Machine-learning estimates, not calculations

With surrogate r2SCAN+rVV10, we obtain for Fm-3m HfB12(111) on F-43m BN(111)B (remark: this method failed a lab check: work of separation) a work of separation of 4.62 J/m2.

With surrogate r2SCAN+rVV10, we obtain for a film of HfB2(11-20) on Pd7Se4(010) a work of separation of 4.03 J/m2.

With surrogate r2SCAN+rVV10, we obtain for Sn(100) on top of YTaO4(010) (M′-fergusonite type) (remark: this method failed a lab check: a work of adhesion's change between two substrates) a work of separation of 0.44 J/m2.

Calculations on a film of Cr3Si(110) on Nb5Ge3(110) with surrogate r2SCAN+rVV10 yield a work of separation of 5.28 J/m2.

With surrogate r2SCAN+rVV10, we obtain for a film of PdTe(10-10) on YSF(0001) (remark: this method failed a lab check: work of separation) a work of separation of 0.27 J/m2.

With surrogate r2SCAN+rVV10, we obtain for a film of cubic TaN(100) on Ti2N(210) a work of separation of 3.89 J/m2.

With surrogate r2SCAN+rVV10, we obtain for a film of YSb(100) on BaZrO3(110) (remark: this method failed a lab check: work of separation) a work of separation of 1.39 J/m2.

Calculations on a film of CdF2(111) on AgAuF4(112) with surrogate r2SCAN+rVV10 yield a work of separation of 0.65 J/m2.

Calculations on C2/m CuAl(10-1) on Im-3m Nb(111) with surrogate r2SCAN+rVV10 yield a work of separation of 4.03 J/m2.

Calculations on Pm-3n Nb3Te(111) on Fm-3m CoSi2(111) with surrogate r2SCAN+rVV10 yield a work of separation of 3.8 J/m2.

Calculations on a film of Nb4O5(201) on Pd2Si(0001) with surrogate r2SCAN+rVV10 yield a work of separation of 2.1 J/m2.

With surrogate r2SCAN+rVV10, we obtain for a film of Nb3B4(001) on SnO2(110) (remark: this method failed a lab check: work of separation) a work of separation of 3.27 J/m2.

Calculations on a film of PmPo(100) on NaTlO2(10-14) with surrogate r2SCAN+rVV10 (remark: this method failed a lab check: work of separation) yield a work of separation of 1.51 J/m2.

With surrogate r2SCAN+rVV10, we obtain for a film of Fe2B(211) on VRh3(100) a work of separation of 5.13 J/m2.

Calculations on a film of Sc3InN(110) on CdSnAs2(110) with surrogate r2SCAN+rVV10 (remark: this method failed a lab check: work of separation) yield a work of separation of 2.29 J/m2.

With surrogate r2SCAN+rVV10, we obtain for a film of Si3Ge(110) [diamond structure (100)] on CaZnF4(001) a work of separation of 1.24 J/m2.

Calculations on a film of Sb2Te(0001) on Li3P(0001) with surrogate r2SCAN+rVV10 (remark: this method failed a lab check: work of separation) yield a work of separation of 0.48 J/m2.

With surrogate r2SCAN+rVV10, we obtain for RuAl(110) on top of PdCoO2(01−12) (delafossite type) (remark: this method has passed no lab check, and failed one on pairs that react) a work of separation of 2.81 J/m2.

Calculations on CuAu(101) on TiN(110) (rock salt structure) with surrogate r2SCAN+rVV10 (remark: this method has passed no lab check, and failed one on pairs that react) yield a work of separation of 2.59 J/m2.

With surrogate r2SCAN+rVV10, we obtain for a film of TbMg(111) on AgGaTe2(110) (remark: this method failed a lab check: work of separation) a work of separation of 2.25 J/m2.

With surrogate r2SCAN+rVV10, we obtain for a film of NdHg(110) on Sc2Si2O7(110) (remark: this method failed a lab check: work of separation) a work of separation of 0.99 J/m2.

With surrogate r2SCAN+rVV10, we obtain for F-43m ZnS(110) on Pnma NaMgF3(001) a work of separation of 0.74 J/m2.

With surrogate r2SCAN+rVV10, we obtain for a film of Li2Te(111) on rhombohedral MoS2(0001) a work of separation of 0.25 J/m2.

Calculations on a film of LiPd(10-10) on FeNi3(111) with surrogate r2SCAN+rVV10 yield a work of separation of 3.43 J/m2.

Calculations on a film of MnS(100) on Li2PdO2(001) with surrogate r2SCAN+rVV10 yield a work of separation of 1.01 J/m2.

With surrogate r2SCAN+rVV10, we obtain for a film of Ir2P(100) on Sc3InN(100) a work of separation of 4.73 J/m2.

Calculations on a film of Ba3V2O8(01-12) on rhombohedral BaTiO3(11-20) with surrogate r2SCAN+rVV10 yield a work of separation of 1.13 J/m2.

With surrogate r2SCAN+rVV10, we obtain for a film of TiAl(110) on VN(100) a work of separation of 3.32 J/m2.

Calculations on R-3m Y2C(0001) on P-3m1 Nd2O2Se(0001) with surrogate r2SCAN+rVV10 (remark: this method failed a lab check: work of separation) yield a work of separation of 1.55 J/m2.

With surrogate r2SCAN+rVV10, we obtain for Sb(0001) on Si-ended V3Si(111) (A15 structure) (remark: this method has passed no lab check, and failed one on pairs that react) a work of separation of 1.52 J/m2.

With surrogate r2SCAN+rVV10, we obtain for P4/mmm NbIr(101) on P-3m1 HfS2(0001) (remark: this method failed a lab check: work of separation) a work of separation of 1.25 J/m2.

With surrogate r2SCAN+rVV10, we obtain for P21/m MoTe2(001) on Cmcm YGe(111) a work of separation of 0.75 J/m2.